Calculated results with some random noise added

hafnium oxide (HfO$_2$) in Pca2$_1$, orthorhombic, $\mathrm{Vac_{O}}$-$\mathrm{Sr_{Hf}}$ complex by approximate DFT-HSE06 => association energy (energy released on pairing) for E$_F$ at midgap 1.42 eV